# ML estimates for real and hypothetical materials

Calculations on TiMnB metallic glass (atomic ratio Ti:Mn:B = 64:26:10) with ML-r2SCAN (remark: a learned potential made the glass; the modulus is about 15% above a fully relaxed glass's) yield a Young's modulus (Y) of 102 GPa.
With ML-r2SCAN, we obtain for the YPt2/BAs (110) contact an interfacial energy of 0.81 J/m².
With ML-r2SCAN, we obtain for the a-SiO2/a-HfO2 interface with Ba–Ti oxide interlayer (cation ratio 50:50) (remark: a learned potential made the glass; this method failed a lab check; the HfO2 is largely crystalline) a threshold voltage shift of -0.776 V.
Calculations on AlP/GaSb on InP(001) with ML-HSE06 with spin–orbit coupling (remark: this method failed a lab check) yield a VBO (AlP − GaSb) of -1.46 eV.